# Approximate values from a learned model for materials that may not exist (not simulated directly)

According to ML-r2SCAN+rVV10, a-Ge18Sb32Se40Te10 (remark: a learned potential made the glass) has a Young's modulus of elasticity of 23.0 GPa.